formula, symmetry, method, estimated E_g [eV]
Ga3Pt2, I4/mmm, ML-DFT (PBEsol), 0.00
UNi4As2, No. 136, ML-DFT (r2SCAN), 0.00
B20H18F4O12S2, No. 2, ML-r²SCAN+rVV10, 4.16
Ba3Y2P3, No. 63, ML-r²SCAN+rVV10, 0.00